{"compound": "AsPtSe", "space_group": "P213, #198", "method": "ML-PBEsol with spin–orbit coupling", "resistivity at 300 K [μΩ cm]": 54}
{"compound": "Cu2Sc8As4P", "space_group": "P4/m, #83", "method": "ML-r2SCAN", "resistivity at 300 K [μΩ cm]": 65}
{"compound": "LaIn4O", "space_group": "Cmcm", "method": "ML-r2SCAN", "resistivity at 300 K [μΩ cm]": 42.9}
{"compound": "In2RhBa", "space_group": "Cmcm, #63", "method": "ML-r2SCAN", "resistivity at 300 K [μΩ cm]": 32.8}
{"compound": "Ba6Mg7Ge3Pb14", "space_group": "Pm, #6", "method": "ML-PBEsol", "resistivity at 300 K [μΩ cm]": 87}
{"compound": "Ga10Sc5Zr15S7", "space_group": "P-1, #2", "method": "ML-r2SCAN", "resistivity at 300 K [μΩ cm]": 114}
{"compound": "Zn2Ru3Ho", "space_group": "P6/mmm, #191", "method": "ML-PBEsol", "resistivity at 300 K [μΩ cm]": 39.5}
{"compound": "ZnAu", "space_group": "P4/nmm, #129", "method": "ML-PBEsol", "resistivity at 300 K [μΩ cm]": 7.7}
{"compound": "Bi3S4", "space_group": "R-3m, #166", "method": "ML-PBEsol with spin–orbit coupling", "resistivity at 300 K [μΩ cm]": 98}
{"compound": "Co2W4C", "space_group": "Fd-3m, #227", "method": "ML-r2SCAN", "resistivity at 300 K [μΩ cm]": 66}
{"compound": "Ga2Ni3La2", "space_group": "Cmcm, #63", "method": "ML-r2SCAN", "resistivity at 300 K [μΩ cm]": 104}
{"compound": "Sn7Lu4Y2La2", "space_group": "Cmmm, #65", "method": "ML-PBEsol with spin–orbit coupling", "resistivity at 300 K [μΩ cm]": 57}
{"compound": "Al2Fe2La", "space_group": "I4/mmm, #139", "method": "ML-r2SCAN", "resistivity at 300 K [μΩ cm]": 62}
{"compound": "orthorhombic perovskite RuSrO3", "method": "ML-PBEsol", "resistivity at 300 K [μΩ cm]": 58}
{"compound": "FeHgO3", "space_group": "Pm-3m, #221", "method": "ML-PBEsol", "resistivity at 300 K [μΩ cm]": 39.2}
{"compound": "ZnGd15SrSb11", "space_group": "P1, #1", "method": "ML-PBEsol with spin–orbit coupling", "resistivity at 300 K [μΩ cm]": 97}